Estimates for ideal, clean interfaces

Calculations on face-centered cubic Au(100)/cubic AgBr(111) with ML-r²SCAN+rVV10 (remark: this method failed a lab check: work of separation) yield an ideal work of separation (W_sep) of 1.09 J/m².

With ML-r²SCAN+rVV10, we obtain for cubic CoSi₂(110)/antifluorite K₂S(111) (remark: this method failed a lab check: work of separation) an ideal work of separation (W_sep) of 0.44 J/m².